- PrAsO₃ (111̄) in P2₁/m, monoclinic: ML-r2SCAN meta-GGA (remark: 4f levels left out) E_vac − E_VBM 5.71 eV
- Li3Fe2O5 in Cc, (010) surface: ML-r2SCAN+U+rVV10 E_vac − E_VBM 5.03 eV
- Li₂AlCl₅ (001) in Cmcm, orthorhombic: ML-r2SCAN meta-GGA E_vac − E_VBM 8.03 eV
- La₂Zr₂MgO₈ (312̄) in Cm, monoclinic: ML-r2SCAN meta-GGA E_vac − E_VBM 5.84 eV
- Ca₂MgUO₆ (101̄) in P2₁/c, monoclinic: ML-r2SCAN meta-GGA E_vac − E_VBM 5.95 eV
- CdTiN₂ (100) in Pna2₁, orthorhombic: ML-r2SCAN meta-GGA E_vac − E_VBM 4.39 eV
- Lu₂MnZrO₆ (001) in P2₁/c, monoclinic: ML-r2SCAN+U+rVV10 E_vac − E_VBM 4.61 eV
- Hg₂CdS₂Se (010) in Imm2, orthorhombic: ML-r2SCAN+rVV10 E_vac − E_VBM 5.84 eV
- HgTiN2 in P4/nmm, (001) surface: ML-DFT (PBEsol) E_vac − E_VBM 4.89 eV
- Cs2HgGeTe4 in Fddd, (011) surface: ML-r2SCAN+rVV10 E_vac − E_VBM 4.28 eV
- Ba₃Sm₄Ge₂Se₃O₁₉ (001) in Pm, monoclinic: ML-r2SCAN+rVV10 (remark: 4f levels left out) E_vac − E_VBM 5.09 eV
- V₃Zn₃SbO₁₃ (101̄7) in R3m, rhombohedral: ML-r2SCAN+rVV10 E_vac − E_VBM 7.64 eV
- SnTe in Pnnm, (100) surface: ML-r2SCAN meta-GGA E_vac − E_VBM 4.48 eV
- SrCa4Ga2Ge7O22 in P21, (100) surface: ML-r2SCAN meta-GGA E_vac − E_VBM 6.82 eV
- Mg₂Hg₃S₅ (100) in I4̄m2, tetragonal: ML-r2SCAN+rVV10 E_vac − E_VBM 6.07 eV
- Al₂BiBO₆ (021) in C2/m, monoclinic: ML-r2SCAN+U E_vac − E_VBM 6.50 eV
- Zn26SnTe27 in Cm, (001) surface: ML-r2SCAN+rVV10 E_vac − E_VBM 5.04 eV
- SrCa₂CdO₄ (101̄4) in R3̄m, rhombohedral: ML-r2SCAN meta-GGA E_vac − E_VBM 4.24 eV
- TlIn2LaN4 in I-4, (100) surface: ML-r2SCAN meta-GGA E_vac − E_VBM 4.32 eV
- InAl₄As₅ (112̄0) in R3m, rhombohedral: ML-r2SCAN meta-GGA E_vac − E_VBM 5.48 eV
- CdZrCl₆ (0001) in R3̄, rhombohedral: ML-r2SCAN+rVV10 E_vac − E_VBM 8.18 eV
- HgCd₂F₆ (101̄1) in P6̄, hexagonal: ML-r2SCAN+rVV10 E_vac − E_VBM 8.24 eV
- Al₂CuAgP₄S₁₂ (214) in P1̄, triclinic: ML-r2SCAN+rVV10 E_vac − E_VBM 5.88 eV
- BaSrCu₂S₃ (001) in Pnma, orthorhombic: ML-r2SCAN meta-GGA E_vac − E_VBM 3.26 eV